Approximate values from a learned model for materials that may not exist.

Q: What does ML-r2SCAN+rVV10 give for Ge(PbO₃)₂ [P-3, trigonal]?
A: The shear modulus is 58 GPa.

Q: What does ML-r²SCAN give for a FeAl/c-BN(110) Schottky junction?
A: The interface energy is 3.36 J/m².

Q: What does ML-r²SCAN give for tetragonal tungsten bronze Ba₃TiNb₄O₁₅?
A: The hole mass is 2.54 m_e.

Task: estimate the ML-HSE06 + SOC result for the InₓGa₁₋ₓAs (x = 0.5625)–GaAs heterointerface on GaAs(001) (remark: this method failed a lab check).
Answer: hole barrier from the first layer into the second 0.21 eV

Q: What does ML-r2SCAN+rVV10 with HSE06 band edges give for InTaO₄(010) (wolframite structure) with a Rh(111) overlayer?
A: The electron barrier is 2.04 eV.

Task: estimate the ML-r²SCAN result for Zr₅Si₃Sn₂As₁₀ [R-3m, rhombohedral].
Answer: plasma frequency 3.01 eV

Q: What does ML-GGA-PBEsol give for the (20-23) surface of Al7B3 [P63mc]?
A: The work function is 4.12 eV.

Task: estimate the ML-r2SCAN+rVV10 with HSE06 band edges result for a MoTe₂(001) (P2₁/m)/Bi₂MgO₆(101) (P4₂/mnm) stack (remark: this method failed a lab check).
Answer: electron barrier -0.71 eV

Q: What does ML-r2SCAN+rVV10 give for BaSr₃FeZn₃In₁₉ [R3m, rhombohedral]?
A: The predicted band gap is 0.00 eV.

Task: estimate the ML-r²SCAN result for a-(HfO₂)₀.₅₇₁(La₂O₃)₀.₁₆₈(ZrO₂)₀.₁₈₆(Sc₂O₃)₀.₀₇₅ (remark: a learned potential made the glass).
Answer: static dielectric constant 21.8

Q: What does ML-RPBE give for a (0001) slab of Ni₃InSnS₂ [R-3m, rhombohedral]?
A: The adsorption energy of CO by RPBE is -0.39 eV.

Task: estimate the ML-DD-r2SCANH with spin-orbit coupling result for MgCdAg₄Mo₄S₁₆ [P6₃/mmc, hexagonal].
Answer: predicted band gap 1.84 eV

Q: What does ML-r²SCAN give for the a-SiO₂/a-HfO₂ interface with Pm–W oxide interlayer (cation ratio 75:25) (remark: a learned potential made the glass; this method failed a lab check; the HfO2 is largely crystalline)?
A: The threshold shift is -0.403 V.

Task: estimate the ML-r²SCAN result for a Sr₅Si₃/ZnO(0001) Schottky junction.
Answer: interface energy -1.98 J/m²

Q: What does ML-r²SCAN give for GeNbTe₆ [C2/m, monoclinic]?
A: The plasma frequency is 2.28 eV.

Q: What does ML-HSE06 + SOC give for the ZnₓCd₁₋ₓSe (x = 0.1875)–In₀.₆₈₇₅Al₀.₁₂₅Ga₀.₁₈₇₅As₀.₃₁₂₅P₀.₆₈₇₅ heterointerface on InP(001) (remark: this method failed a lab check)?
A: The hole barrier from the first layer into the second is -0.45 eV.

Q: What does ML-r²SCAN give for SrCa₂SbAs [P4/mmm, tetragonal]?
A: The energy of formation is -1.21 eV per atom.

Task: estimate the ML-r2SCAN+rVV10 result for Ge4BiTe5 [Immm].
Answer: bulk modulus 52 GPa

Q: What does ML-r²SCAN give for Rh₂MgZn₂Si₂H₁₀ [C2/c, monoclinic]?
A: The electronic permittivity by r2SCAN is 7.29.

Q: What does an ML model of a dielectric-dependent hybrid + SOC give for the NaTaO₃–SrHfₓGe₁₋ₓO₃ (x = 0.25) heterointerface on CaHf₀.₂₅Ti₀.₇₅O₃(001) (remark: this method failed a lab check)?
A: The hole barrier from the first layer into the second is -0.31 eV.

Task: estimate the ML-r2SCAN+rVV10 result for a-(Al₂O₃)₀.₆₃₆(GeO₂)₀.₃₄₇(Nb₂O₅)₀.₀₁₇ (remark: a learned potential made the glass).
Answer: density 3.63 g/cm³

Task: estimate the ML-HSE result for YWN3 [P-1].
Answer: electronic permittivity 6.39

Task: estimate the ML-r2SCAN+rVV10 with HSE06 band edges result for a TaN(10-10) (P-62m)/InPO₄(011) (Cmcm) stack (remark: this method failed a lab check).
Answer: electron barrier 0.95 eV

Q: What does ML-r²SCAN give for a dilute Mn solute in elemental antimony [Fm-3m, cubic]?
A: The heat of solution from its element is 0.09 eV.